Calculated results with some random noise added

Task: estimate the approximate HSE06 result for N on the O sublattice paired with Si occupying one Al site at nearest-neighbour distance in rhombohedral LaAlO3 in R-3c (remark: N_O–Si_Al(+5) may not be converged).
Answer: binding energy (positive if they attract) (N_O(+4) + Si_Al(+1) → N_O–Si_Al(+5)) -0.06 eV

Q: What does approximate HSE06 give for a Ge_Al substitution next to Si replacing an Al atom in wurtzite AlN?
A: The binding energy (positive if they attract) (between neutral defects) is 2.14 eV.

Q: What does approximate HSE06 give for the F_O-Ga_Zr complex in monoclinic ZrO2 (remark: the host may rearrange around F_O–Ga_Zr(+2))?
A: The thermodynamic +2/+1 level above the valence band is 0.27 eV.

Task: estimate the approximate HSE06 result for S on C's site next to a vacancy of C in 4H-SiC.
Answer: binding energy with pair and constituents neutral 3.74 eV

Q: What does approximate HSE06 give for an interstitial C atom next to an extra F atom between lattice sites in silicon (remark: at or just beyond a band edge in HSE06)?
A: The location of ε(+2/0) above the valence band edge is -0.12 eV.

Q: What does approximate HSE06 give for interstitial H directly beside the Zn-on-Ga substitution in InGaZnO4 in P2/m (an ordered alloy)?
A: The association energy for Zn_Ga(-1) + H_i(+1) → Zn_Ga–H_i(0) is 0.38 eV.

Task: estimate the approximate HSE06 result for a vacant nitrogen site in β-Si3N4.
Answer: -2/-3 level relative to the VBM 5.54 eV

Q: What does approximate HSE06 give for migration of interstitial S in Y3Al5O12 in Ia-3d (garnet, charge +2)?
A: The rate-limiting migration barrier (in all three dimensions) is 1.18 eV.